Machine-learning estimates, not calculations

fcc Co(110) covered by Nb3Sn(110); ML-estimated r2SCAN+rVV10; work of separation W_sep 4.53 J/m²
I4/mcm RbN3(101) on P-3m1 HfSe2(0001); ML-estimated r2SCAN+rVV10; work of separation W_sep 0.17 J/m²
Pm-3m MgPd(111) on P-6m2 GaSe(0001); ML-estimated r2SCAN+rVV10 (remark: this method failed a lab check: work of separation); work of separation W_sep 0.86 J/m²
interface between Be(0001) and Si-terminated CoSi(111); ML-estimated r2SCAN+rVV10 (remark: this method has passed no lab check, and failed one on pairs that react); work of separation W_sep 3.6 J/m²
Ta2C(01-11) covered by CoSi(110); ML-estimated r2SCAN+rVV10; work of separation W_sep 3.45 J/m²
HfS3(001) covered by Nb2Se3(10-1); ML-estimated r2SCAN+rVV10 (remark: this method failed a lab check: work of separation); work of separation W_sep 0.31 J/m²
interface between Sr(001) and C49-type TiSi2(010); ML-estimated r2SCAN+rVV10 (remark: this method has passed no lab check, and failed one on pairs that react); work of separation W_sep 1.67 J/m²
Nb3Se4(10-10) covered by Pt2Te3(0001); ML-estimated r2SCAN+rVV10; work of separation W_sep 0.86 J/m²
interface between La(001) and B-terminated ScB2(11−21); ML-estimated r2SCAN+rVV10 (remark: this method has passed no lab check, and failed one on pairs that react); work of separation W_sep 3.37 J/m²
SnO2(101) covered by Pt3Si(11-1); ML-estimated r2SCAN+rVV10 (remark: this method failed a lab check: work of separation); work of separation W_sep 2.66 J/m²
AlSb(110) covered by PbF2(110); ML-estimated r2SCAN+rVV10; work of separation W_sep 1.17 J/m²
I-4 ZnIn2Se4(100) on P4/nmm SnO(001); ML-estimated r2SCAN+rVV10; work of separation W_sep 0.2 J/m²
Fm-3m Ir(111) on I41/amd Zr9S2(101); ML-estimated r2SCAN+rVV10; work of separation W_sep 5.19 J/m²
Bi2Te2S(0001) covered by Ru(0001); ML-estimated r2SCAN+rVV10 (remark: this method failed a lab check: work of separation); work of separation W_sep 1.65 J/m²
Im-3m W(110) on P-1 In4Sn3O12(001); ML-estimated r2SCAN+rVV10 (remark: this method failed a lab check: work of separation); work of separation W_sep 2.96 J/m²
NbPd3(001) covered by Ti2GaC(0001); ML-estimated r2SCAN+rVV10; work of separation W_sep 4.94 J/m²
P21/c Co2Al9(001) on Pm-3m RbCaF3(110); ML-estimated r2SCAN+rVV10 (remark: this method failed a lab check: work of separation); work of separation W_sep 0.9 J/m²
Bi2O2Se(103) covered by HfO2(010) [Pbca]; ML-estimated r2SCAN+rVV10; work of separation W_sep 1.43 J/m²
Sn(100) covered by CuS2(110); ML-estimated r2SCAN+rVV10; work of separation W_sep 0.9 J/m²
BaZnOS(010) covered by ScPtSb(110); ML-estimated r2SCAN+rVV10; work of separation W_sep 0.67 J/m²
interface between Mg(0001) and α-silicon nitride-type Si3N4(10−10); ML-estimated r2SCAN+rVV10 (remark: this method failed its lab check); work of separation W_sep 2.25 J/m²
HfW2(111) covered by LaNi2(111); ML-estimated r2SCAN+rVV10; work of separation W_sep 4.49 J/m²
RbLaSe2(10-14) covered by Hf2Si(211); ML-estimated r2SCAN+rVV10 (remark: this method failed a lab check: work of separation); work of separation W_sep 1.06 J/m²
InOF(011) covered by Zr5Te6(11-20); ML-estimated r2SCAN+rVV10 (remark: this method failed a lab check: work of separation); work of separation W_sep 1.83 J/m²
C2/m Pt3Si(11-1) on P42/mnm Ti2N(110); ML-estimated r2SCAN+rVV10; work of separation W_sep 5.44 J/m²
monoclinic HfZrO4(10-2) [ferroelectric hafnia (210)] covered by Bi2SiO5(100); ML-estimated r2SCAN+rVV10; work of separation W_sep 1.86 J/m²
Fm-3m Cu(110) on Fm-3m CoO(100); ML-estimated r2SCAN+rVV10 (remark: this method failed a lab check: work of separation); work of separation W_sep 1.37 J/m²
BaSb2O6(10-12) covered by tetragonal ZrO2(100); ML-estimated r2SCAN+rVV10; work of separation W_sep 1.98 J/m²
Mo2N(001) covered by In(001); ML-estimated r2SCAN+rVV10; work of separation W_sep 2.17 J/m²
KH(110) covered by Nb3Al2C(110); ML-estimated r2SCAN+rVV10 (remark: this method failed a lab check: work of separation); work of separation W_sep 1.2 J/m²
WSi2(101) covered by Tc(0001); ML-estimated r2SCAN+rVV10; work of separation W_sep 4.32 J/m²
CdTe(100) covered by AuI(001); ML-estimated r2SCAN+rVV10; work of separation W_sep 0.2 J/m²